Properties predicted by machine learning for possibly hypothetical materials (not first-principles results).

| Compound | Space group | Functional | Mean linear thermal expansion at 300 K by r2SCAN [10⁻⁶/K] |
|---|---|---|---|
| Tb2Re2PdRh | I-4m2 | ML-r²SCAN, quasi-harmonic to first order | 7.2 |
| Mg4NiS5 | I-4 | ML-r²SCAN, quasi-harmonic to first order | 5.5 |